These calculated values have been blurred a little, so none is exact

approximate HSE06 gives a C dopant on an O site paired with a W dopant on a Hf site in monoclinic HfO₂ in P2₁/c (remark: C_O–W_Hf can rearrange into a lower defect) a pair binding energy (C_O⁻ + W_Hf⁺ → (C_O–W_Hf)⁰, isolated defects minus complex) of 3.04 eV.